Learned estimates of DFT results for possibly hypothetical materials

We ran ML-hybrid DFT (HSE06) on Sc₄GeSeS₂ in P2/m and found that its predicted band gap is 0.0 eV.